Estimated by a model fitted to DFT

1. beta-Si$_{3}$N$_{4}$, complex of a Mn-for-Si substitution and the Si vacancy: ML-HSE (remark: shallow levels aren't counted) E(−4/−3) - E$_{VBM}$ 3.65 eV